Crystal, Space group, System, Theory, Remark, (0/1+) CTL above the VBM [eV]
BaO9Te4, C2/c, Cl-on-Te substitution, ML-r2SCAN with HSE06 band edges, further charges may be stable, 1.76
Pd3Rb2Se4, Fddd, interstitial Pd, ML-r2SCAN+rVV10 with HSE06 band edges, further charges may be stable, 0.30
Sr(SON)2, C2/c, S on N's site, ML-DFT-HSE06, further charges may be stable, 2.13
C6H8N4, Pna21, O-on-N substitution, ML-r2SCAN with HSE06 band edges, further charges may be stable, 2.47
Ba2O6TiZr, Fm-3m, Tm-on-Ba substitution, ML-DFT-HSE06, further charges may be stable; 4f levels left out, 3.71
ordered In0.5Ga0.5N, Pmc21, Si-on-Ga substitution, ML-DD-RSH-CAM, further charges may be stable, 1.74
IrSb2, P21/c, W-on-Sb substitution, ML-r2SCAN with HSE06 band edges, further charges may be stable, 0.35
SnNb2O6, C2/c, W on Nb's site, ML-DFT-HSE06, further charges may be stable, 1.91
LaNbO4, C2/c, H-on-O substitution, ML-DFT-HSE06, further charges may be stable, 4.10
CdCu2SnTe4, I-42m, Zr-on-Cd substitution, ML-DD-RSH-CAM, further charges may be stable, 0.83
TiC, F-43m, C vacancy, ML-DFT-HSE06, further charges may be stable, 1.39
Ca3Mg5S8, R-3m, Li on Ca's site, ML-DFT-HSE06, further charges may be stable, 0.19
As4GeLiSi3, C2/m, Te-on-As substitution, ML-r2SCAN+rVV10 with HSE06 band edges, further charges may be stable, 1.20
CdMg2Se4Zn, I-42m, Ca-on-Zn substitution, ML-DFT-HSE06, further charges may be stable, 0.01
ordered Sn0.5Ge0.5O2, Cmmm, F-on-O substitution, ML-DFT-HSE06, further charges may be stable, 2.98
BaZr2F10, C2/c, Gd on Ba's site, ML-r2SCAN with HSE06 band edges, further charges may be stable; 4f levels left out, 7.00
FLaO, P21/c, F vacancy, ML-r2SCAN with HSE06 band edges, further charges may be stable, 4.06
Li4SbNb3O12, R3, Sn on Sb's site, ML-r2SCAN with HSE06 band edges, further charges may be stable, 0.89
Ca3OSn, Pm-3m, N-on-O substitution, ML-DFT-HSE06, further charges may be stable, 0.01
LaSe2, P21/c, I-on-Se substitution, ML-r2SCAN+rVV10 with HSE06 band edges, further charges may be stable, 0.68
Ca3MoN4, Pmn21, Mo-on-Ca antisite, ML-DFT-HSE06, further charges may be stable, 2.91
S3Ti, P21/m, As-on-S substitution, ML-DFT-HSE06, further charges may be stable, 0.32
ordered Ga0.25Al1.75O3, R-3, Ag-on-O substitution, ML-r2SCAN with HSE06 band edges, further charges may be stable, 4.48
Ge2Na3Sb2, Fm-3m, Gd-on-Na substitution, ML-DFT-HSE06, further charges may be stable; 4f levels left out, 0.69
O14P5Y, C2/c, F-on-O substitution, ML-r2SCAN with HSE06 band edges, further charges may be stable, 4.44
BaMgF4, Cmc21, Fe on Mg's site, ML-DFT-HSE06, further charges may be stable, 4.90
MgN2Zr, R-3m, Nb-on-Zr substitution, ML-DD-RSH-CAM, further charges may be stable, 2.09
O3SnSr, I4/mcm, La-on-Sr substitution, ML-DFT-HSE06, further charges may be stable, 3.50
At2Cu2H14N4P10Se2, P21/c, At vacancy, ML-DFT-HSE06, further charges may be stable, 1.40
CuMg2GaS4, I-42m, interstitial H, ML-r2SCAN with HSE06 band edges, further charges may be stable, 1.63
O6ScY3, Cmc21, Fe-on-Y substitution, ML-r2SCAN with HSE06 band edges, further charges may be stable, 1.13
BaMgO7Te2, Ama2, N-on-O substitution, ML-r2SCAN with HSE06 band edges, further charges may be stable, 1.76